The following values are all machine-learning estimates of the named functional's results, rather than calculations or measurements. Some random noise has been added.

Question: For Ni incorporated on the Zr sublattice paired with vanadium in an interstitial position in monoclinic zirconia (#14), what is the binding energy (neutral pair from neutral constituents, energy cost of separating the pair) in ML-estimated HSE? Answer: about 6.59 eV.
The ML-estimated HSE prediction for the pair binding energy (energy of the isolated neutral defects minus that of the neutral pair) of a defect pair in 1L-WSe₂ with a vacancy left by a missing W atom next to one F atom in place of a host Se atom is 2.08 eV.
For Y incorporated on the Sn sublattice complexed with interstitial Nb (Y_Sn–Nb_i) in cassiterite (stannic oxide), the ML-estimated HSE binding energy (positive if they attract) (between neutral defects) is 3.5 eV.
ML-estimated HSE | a Cr–Y defect pair (CrTi–YTi) in tetragonal strontium titanate (I4/mcm, No. 140) | binding energy (positive if they attract) (between neutral defects) | 0.90 eV
This section concerns Si substituting for Mo as a nearest neighbour of the F_Mo substitutional defect in 1L-MoTe₂ (remark: all defects neutral), whose pair binding energy in ML-estimated HSE is 1.5 eV.
The table lists the ML-estimated HSE binding energy E_b for neutral pair from neutral constituents (positive means attraction) for Zn replacing In complexed with Mn at an interstitial site in ZB indium phosphide as 1.96 eV.
In this work, the E_b (neutral defects, > 0 is attractive) for the Hfᵢ-Naᵢ complex in sinoite (Si₂N₂O) at the ML-estimated HSE level is about 0.8 eV.
